## Fe3Ti/a-ZrO2 interface, with 7 O/nm² at the interface
ML-DFT-r2SCAN results
remark: a learned potential made the glass; this method failed a lab check
eWF: 4.19 eV

## BaLa/a-Al2O3 interface, with 7 O/nm² at the interface
ML-DFT-r2SCAN results
remark: a learned potential made the glass; this method failed a lab check
eWF: 3.13 eV

## Rh3Mg/a-ZrO2 interface
ML-DFT-r2SCAN results
remark: a learned potential made the glass; this method failed a lab check
eWF: 4.20 eV

## Sb3Ta on amorphous HfSiO4
ML-DFT-r2SCAN results
remark: a learned potential made the glass; this method failed a lab check
eWF: 4.76 eV